{"formula": "Bi2GeO5", "sg": "C2/c", "xc": "ML-r2SCAN", "static dielectric constant": 35.1}
{"formula": "PdSc7W12O48", "sg": "P1", "xc": "ML-HSE06", "estimated band gap [eV]": 2.56}
{"formula": "Cu16O7N", "sg": "I-43m", "case": "(100) surface plane", "xc": "ML-r2SCAN", "surface energy [J/m2]": 0.79}
{"formula": "In0.5Al0.5As0.5625P0.4375/MgS0.8125Se0.125Te0.0625 heterojunction, (001) orientation, at the in-plane lattice constant of InP", "xc": "ML-HSE06 + spin-orbit coupling", "remark": "this method failed a lab check", "electron barrier from the first layer into the second [eV]": 0.37}
{"formula": "Na3UV2S6", "sg": "C2/m", "xc": "ML-r2SCAN", "hole mass [m_e]": 4.2}
{"formula": "Ba3Ra3Y2Co2O12", "sg": "R-3c", "xc": "ML-r²SCAN+U", "estimated band gap [eV]": 2.25}
{"formula": "Li2CuO3", "sg": "C2/m", "xc": "ML-r²SCAN+U", "estimated band gap [eV]": 0.24}
{"formula": "BeAu in contact with 3C-SiC (110)", "xc": "ML-r²SCAN with HSE06 band edges", "remark": "this method failed a lab check", "electron barrier [eV]": 0.65}
{"formula": "54Y2O3-46Sc2O3 glass (mol%)", "xc": "ML-r2SCAN", "remark": "a learned potential made the glass", "static dielectric constant": 19.3}
{"formula": "Sr2HgO2Br2", "sg": "C2/m", "xc": "ML-r2SCAN", "mean electron effective mass [m_e]": 0.49}
{"formula": "BaSO3", "sg": "P21/m", "case": "(100) surface plane, from the bulk band edges", "xc": "ML-r²SCAN+rVV10", "ionization energy [eV]": 5.72}
{"formula": "1L MoSe2 on a Rh (111) electrode", "xc": "ML-r²SCAN+rVV10 with HSE06 band edges", "remark": "this method failed a lab check", "electron barrier [eV]": 0.92}
{"formula": "C8H22Al2F2N2O8P2", "sg": "P-1", "xc": "ML-r²SCAN and r²SCAN+rVV10", "electronic permittivity": 2.34}
{"formula": "Be3Zn3W2N8", "sg": "Pmn21", "case": "W vacancy", "xc": "ML-HSE06", "remark": "further charges may be stable", "transition level above valence band (0/-1) [eV]": 2.84}
{"formula": "Mg2SnO4", "sg": "Pbca", "case": "(001) surface", "xc": "ML-r2SCAN", "ionization energy [eV]": 6.27}
{"formula": "CaBaO2", "sg": "R-3m", "case": "(10-14) surface plane", "xc": "ML-r²SCAN+rVV10", "ionization energy [eV]": 3.47}
{"formula": "WRh3", "sg": "P63/mmc", "xc": "ML-r2SCAN", "remark": "without LO-TO splitting", "highest zone-center phonon frequency [cm-1]": 232}
{"formula": "P63/mmc TaS2(0001) on P-3m1 RuS2(0001)", "xc": "ML-r²SCAN+rVV10 with HSE06 band edges", "remark": "this method failed a lab check", "electron barrier [eV]": 0.58}
{"formula": "Cd2Fe3RhO8", "sg": "R-3m", "case": "(0001) surface plane", "xc": "ML-r2SCAN", "ionization energy [eV]": 3.73}
{"formula": "Au2(SO3)2(SO4)", "sg": "Cmc21", "case": "F on O's site", "xc": "ML-DD-RSH-CAM", "remark": "further charges may be stable", "transition level above valence band (+1/0) [eV]": 2.86}
{"formula": "1L MoSSe (S side down) on a VN (100) electrode", "xc": "ML-r²SCAN+rVV10", "unrelaxed work of separation [J/m²]": 0.72}
{"formula": "Zn2(O2)F2", "sg": "C2/m", "case": "at 300 K", "xc": "ML-r2SCAN", "isotopically pure lattice thermal conductivity [W/(m K)]": 8.5}
{"formula": "YRh4Si4", "sg": "P42/nmc", "case": "silicon vacancy (v_{Si}) diffusion, path: the easiest", "xc": "ML-r²SCAN on a learned potential's paths", "migration barrier [eV]": 1.35}
{"formula": "1L PtTe2 on a CuZn (110) electrode", "xc": "ML-r²SCAN+rVV10 with HSE06 band edges", "remark": "this method failed a lab check", "electron barrier [eV]": 0.75}